Rough figures, taken from calculations and perturbed at random

Q: What does approximate HSE06 give for Mg on Sc's site next to Zr on Sc's site in cubic Sc2O3 (space group Ia-3)?
A: The thermodynamic 0/-2 level above the valence band is 4.91 eV.

Q: What does approximate HSE06 give for F(O) diffusing via V(O) [+3] in hexagonal La2O3 (remark: The guest and the vacancy have formal charges of one sign, so they may repel, and be kept together only by the definition)?
A: The rate-limiting migration barrier (within the (0 0 1) plane) is 0.48 eV.

Task: estimate the approximate HSE06 result for zinc at a gallium site beside aluminum substituting for gallium in β-Ga2O3.
Answer: 0/-1 thermodynamic level (from VBM) 1.63 eV

Task: estimate the approximate HSE06 result for the nearest-neighbour pair of Mg substituting for Hf and Sc on the Hf sublattice in HfZrO4 (space group Pc) (an ordered alloy) (remark: the host may rearrange around Mg_Hf–Sc_Hf(0)).
Answer: depth of the 0/-1 level below the CBM 4.82 eV

Q: What does approximate HSE06 give for interstitial H next to interstitial O in 4H-SiC?
A: The binding energy (positive if they attract) (H_i(+1) + O_i(0) → H_i–O_i(+1)) is 1.93 eV.

Q: What does approximate HSE06 give for substitutional O on the N site as a nearest neighbour of a vacant N site in orthorhombic Si2N2O?
A: The -1/-2 level relative to the VBM is 5.96 eV.

Task: estimate the approximate HSE06 result for the Al_Si-C_N complex in β-Si3N4.
Answer: charge-conserving binding energy for Al_Si(-1) + C_N(0) → Al_Si–C_N(-1) -0.29 eV

Q: What does approximate HSE06 give for a nearest-neighbor pair of Ti at a Hf site and Ba in place of one Hf atom in monoclinic HfO2?
A: The energy lowering upon pairing, Ba_Hf(-2) + Ti_Hf(-1) → Ba_Hf–Ti_Hf(-3) is 0.23 eV.

Task: estimate the approximate HSE06 result for a single O atom replacing As immediately neighbouring a single N atom replacing As in zinc-blende GaAs (space group F-43m).
Answer: association energy for N_As(0) + O_As(+1) → N_As–O_As(+1) 0.33 eV

Task: estimate the approximate r2SCAN result for migration of interstitial tungsten in C (space group Fd-3m) (diamond-cubic, charge 0).
Answer: hopping barrier for long-range diffusion (in all three dimensions) 4.31 eV

Q: What does approximate HSE06 give for the C_O-H_i complex in α-Al2O3 (space group R-3c) (remark: the host may rearrange around C_O–H_i(-3))?
A: The pair binding energy for a Fermi level at the conduction band's bottom is -0.48 eV.

Task: estimate the approximate HSE06 result for the 1NN complex of Cl substituting for Se with the Cl-on-Se substitution in bulk 2H-WSe2.
Answer: reaction energy gain for Cl_Se(0) + Cl_Se(0) + e⁻ → Cl_Se–Cl_Se(-1) 0.91 eV